Rough figures, taken from calculations and perturbed at random.

Property: conduction band discontinuity ΔEc (positive if higher in PbI2); system: 1L-PbI2/1L-PtSSe; approximate r²SCAN+rVV10 with HSE06 band edges value: about -0.19 eV.
The approximate r²SCAN+rVV10 with HSE06 band edges conduction band discontinuity ΔEc (positive if higher in MoSi2N4) for 1L-MoSi2N4/1L-PtSSe is about 0.37 eV.
The value we adopt for the approximate r²SCAN+rVV10 with HSE06 band edges conduction band discontinuity ΔEc (positive if higher in PtSeTe) of PtSeTe on Mo0.5W0.5S2 is 0.0 eV.
The approximate r²SCAN+rVV10 with HSE06 band edges value of the conduction band discontinuity ΔEc (positive if higher in LaOCl) for 1L-LaOCl/1L-MoSi2N4 is about 1.5 eV.
At the approximate r²SCAN+rVV10 with HSE06 band edges level, the conduction band discontinuity ΔEc (positive if higher in Mo0.75W0.25Te2) for Mo0.75W0.25Te2 on WS2 is about 0.2 eV.
